# ML estimates for real and hypothetical materials (not first-principles results)

Q: What does ML-r2SCAN + SOC give for orthorhombic Br2Ca3O4Si in C2221?
A: The r2SCAN+SOC band gap is 5.21 eV.